Learned estimates of DFT results

Calculations on the HfGeTe4 (010)/Mo2C (111) interface with ML-r2SCAN+rVV10 (remark: this method failed a lab check) yield a work of separation of 2.0 J/m².

Calculations on the Pt (110)/B6As (10-11) interface with ML-r2SCAN+rVV10 (remark: this method failed a lab check) yield a work of separation of 3.8 J/m².

With ML-r2SCAN+rVV10, we obtain for the MgF2 (100)/ScNiBi (110) interface (remark: this method failed a lab check) a work of separation of 0.8 J/m².

With ML-r2SCAN+rVV10, we obtain for the tetragonal ZrO2 (001)/Cu2GeSe3 (010) interface, coincidence cell 2 (remark: this method failed a lab check) a work of separation of 0.8 J/m².